Surrogate-model predictions

cubic lead selenide (111) on a trigonal CaZn2As2 (10-11) substrate was studied in estimated r2SCAN+rVV10, where its work of separation per unit area equals 0.43 J/m².
Within estimated r2SCAN+rVV10, F-43m ZnTe(100) on P-4m2 CdZnTe2(100) [zincblende (110)] is found to have a work of separation per unit area of 0.43 J/m².